Machine-learning estimates, not calculations

P21/c MoO2(100)/I4/mmm Sr4As2O(101) stack by ML-r²SCAN+rVV10 (remark: this method failed a lab check: work of separation) → work of separation per unit area 1.48 J m-2
Fm-3m Pt(111) on Immm Nb3B4(101) by ML-r²SCAN+rVV10 → work of separation per unit area 5.23 J m-2
P-3m1 SrMg2N2(0001)/R-3m RbTmS2(0001) stack by ML-r²SCAN+rVV10 → work of separation per unit area 0.2 J m-2
Fm-3m Th(110) on Cmcm TiSi2(021) by ML-r²SCAN+rVV10 → work of separation per unit area 2.88 J m-2
P42/mnm TiO2(101)/Fdd2 PtF4(010) stack by ML-r²SCAN+rVV10 → work of separation per unit area 1.02 J m-2
film of Ca(001) on VSi-terminated V3Si(001) (A15 type) by ML-r²SCAN+rVV10 (remark: this method has passed no lab check, and failed one on pairs that react) → interface separation energy 2.29 J m-2
Pm-3m MgPd(110)/P-31c Ti3O(0001) stack by ML-r²SCAN+rVV10 → work of separation per unit area 3.33 J m-2
Pnnm PtGe2(101)/C2/m TiO(20-1) stack by ML-r²SCAN+rVV10 → work of separation per unit area 2.37 J m-2
P42/mnm IrO2(101) on C2/m TaSb2(10-1) by ML-r²SCAN+rVV10 → work of separation per unit area 2.36 J m-2
P4/mbm Hf3Si2(100)/Im-3m Ta(110) stack by ML-r²SCAN+rVV10 → work of separation per unit area 3.82 J m-2
P4/mmm CoPt(100)/P6/mmm ZrB2(11-20) stack by ML-r²SCAN+rVV10 → work of separation per unit area 4.88 J m-2
R-3m RbDyO2(0001)/I-42d MgSiAs2(100) stack by ML-r²SCAN+rVV10 → work of separation per unit area 0.38 J m-2
P-3m1 La2O3(0001)/Fm-3m TbN(100) stack by ML-r²SCAN+rVV10 → work of separation per unit area 1.18 J m-2
Cmcm BaPd(010)/Pbcn FeAl3Si2(110) stack by ML-r²SCAN+rVV10 → work of separation per unit area 1.62 J m-2
I41md TaP(001)/P63/mmc Tm(10-10) stack by ML-r²SCAN+rVV10 → work of separation per unit area 3.74 J m-2
Pnma Ni2Ge(001)/Fm-3m BaO(100) stack by ML-r²SCAN+rVV10 (remark: this method failed a lab check: work of separation) → work of separation per unit area 1.57 J m-2
P6/mmm ThNi2(10-11) on P63/mmc Mg(10-10) by ML-r²SCAN+rVV10 → work of separation per unit area 2.09 J m-2
Pmc21 AlGaN2(100) [wurtzite (11-20)]/R-3m CuCrO2(01-12) stack by ML-r²SCAN+rVV10 → work of separation per unit area 1.66 J m-2
Fm-3m Pb(110)/Pbcn AlTaO4(010) stack by ML-r²SCAN+rVV10 (remark: this method failed a lab check: work of separation) → work of separation per unit area 0.47 J m-2
P2/c ScNbO4(11-1)/P2/c GdTaO4(11-1) stack by ML-r²SCAN+rVV10 → work of separation per unit area 2.16 J m-2
P63/mmc MoTe2(0001)/Fm-3m K2PdCl6(111) stack by ML-r²SCAN+rVV10 → work of separation per unit area 0.32 J m-2
F-43m LiZnN(110) on Aea2 Si2CN4(100) by ML-r²SCAN+rVV10 → work of separation per unit area 1.79 J m-2
Fd-3m Lu2Ti2O7(100)/P-421m BaSe3(001) stack by ML-r²SCAN+rVV10 → work of separation per unit area 0.8 J m-2
Pmmn Ag3Sn(100)/P21/c Ca3WO6(10-1) stack by ML-r²SCAN+rVV10 (remark: this method failed a lab check: work of separation) → work of separation per unit area 0.79 J m-2
Fm-3m Pt(111)/Pm-3m NdCd(110) stack by ML-r²SCAN+rVV10 → work of separation per unit area 4.01 J m-2
P-6m2 WN(0001)/Fm-3m HgPo(110) stack by ML-r²SCAN+rVV10 → work of separation per unit area 2.49 J m-2
Pm-3m AuZn(110)/Fd-3m LaPt2(110) stack by ML-r²SCAN+rVV10 → work of separation per unit area 2.82 J m-2
P-3m1 MgI2(0001)/Fm-3m Rb2PbCl6(111) stack by ML-r²SCAN+rVV10 → work of separation per unit area 0.21 J m-2
I4/mmm VNi3(112)/P63/mmc BN(0001) stack by ML-r²SCAN+rVV10 (remark: this method failed a lab check: work of separation) → work of separation per unit area 1.07 J m-2
P63/mcm Nb5N6(0001)/F-43m HfPdSn(100) stack by ML-r²SCAN+rVV10 (remark: this method failed a lab check: work of separation) → work of separation per unit area 2.2 J m-2
I4/mcm Zr2Si(101)/Im-3m V(100) stack by ML-r²SCAN+rVV10 → work of separation per unit area 3.64 J m-2
F-43m InP(110)/F-43m NbFeSb(110) stack by ML-r²SCAN+rVV10 → work of separation per unit area 2.5 J m-2